Properties predicted by machine learning for materials that may not exist:

[ML-r²SCAN+rVV10] amorphous N45B38H17 (ρ = 2.542 g/cm³) (remark: a learned potential made the glass): Young's modulus = 293 GPa
[ML-r²SCAN] amorphous Co60Ca11Ta11B18 (remark: a learned potential made the glass; the modulus is about 15% above a fully relaxed glass's): Young's modulus = 121 GPa
[ML-r²SCAN+rVV10] amorphous Cr29Si47B24 (at.%, ρ = 2.772 g/cm³) (remark: a learned potential made the glass): Young's modulus = 217 GPa
[ML-r²SCAN+rVV10] amorphous Hf39Si32Te29 (at.%) (remark: a learned potential made the glass): Young's modulus = 65 GPa
[ML-r²SCAN+rVV10] amorphous C61N28O11 (at.%, ρ = 2.348 g/cm³) (remark: a learned potential made the glass): Young's modulus = 210 GPa
[ML-r²SCAN+rVV10] amorphous (Al2O3)0.67(Li2O)0.116(SiO2)0.214 (remark: a learned potential made the glass): Young's modulus = 131 GPa
[ML-r²SCAN+rVV10] amorphous (SnO2)0.732(ZnO)0.175(Al2O3)0.066(In2O3)0.027 (remark: a learned potential made the glass): Young's modulus = 128 GPa
[ML-r²SCAN+rVV10] amorphous Hf85Si15 oxynitride with 7% N (remark: a learned potential made the glass): Young's modulus = 141 GPa
[ML-r²SCAN] amorphous Mo44Si56 (at.%) (remark: a learned potential made the glass; the modulus is about 15% above a fully relaxed glass's): Young's modulus = 193 GPa
[ML-r²SCAN+rVV10] amorphous Ta7As20Se73 (at.%) (remark: a learned potential made the glass): Young's modulus = 15.5 GPa
[ML-r²SCAN] amorphous Co59W12B29 (at.%) (remark: a learned potential made the glass; the modulus is about 15% above a fully relaxed glass's): Young's modulus = 218 GPa
[ML-r²SCAN+rVV10] amorphous Si40C39N21 (ρ = 3.020 g/cm³) (remark: a learned potential made the glass): Young's modulus = 299 GPa